Estimated by a model fitted to DFT

compound, space group, system, theory, remark, result
monoclinic HfO2, P21/c, N on O's site next to a vacancy of O, ML-estimated HSE06, shallow levels aren't counted, "+6/+4 level, VBM-referenced 0.9 eV"
β-Si3N4, -, P on the Si sublattice adjacent to substitutional Zr on the Si site, ML-estimated HSE06, shallow levels aren't counted, +1/-1 ionization level above the VBM 3.65 eV